At the ML-r²SCAN level, a neutral missing nitrogen atom in KAcN₄H₈ (No. 15) (N-rich) shows a defect formation energy of 1.40 eV.